Estimated by a model fitted to DFT

We ran ML-predicted HSE06 on Nb on B's site next to Si on B's site in hexagonal BN (remark: shallow levels aren't counted) and found that its ε(+2/+1) − E_V is 1.71 eV.